Surrogate-model predictions

compound  functional  work per unit area to separate the interface into two free surfaces [J/m²]
CuSe$_{2}$(101) (Pnnm)/HoTe(100) (Fm$\bar{3}$m) interface  ML-r2SCAN+rVV10  1.4